Machine-learning estimates for real and hypothetical materials

## Ti₃Cu₄Zn₄ (Immm, #71)
ML-r²SCAN results
lowest plasmon energy: 14.0 eV

## HfZr₄N (P6₃/mmc, #194)
ML-r²SCAN results
lowest plasmon energy: 15.5 eV